Estimates, from a fitted model

For each compound: ML-estimated ionization energy [eV]; ML-estimated Debye temperature [K]; ML-estimated enthalpy of formation [eV per atom]
SnCBr3O2F5, 8.13, 160, -1.35
Cd3Ga2As4, 5.14, 230, -0.23
Zn1.17Sn0.83N2, 5.52, 460, -0.16
F9Rb3Sb2 (P-3m1, No. 164), 7.11, 190, -2.70
MnH2S2, 5.80, 270, -0.53
Cs2KBi0.08Sb0.92Br6, 6.07, 130, -1.48
Sr3Al2Zn6P8, 4.54, 370, -0.78
Cu1.9Li0.1SnS3, 5.51, 280, -0.46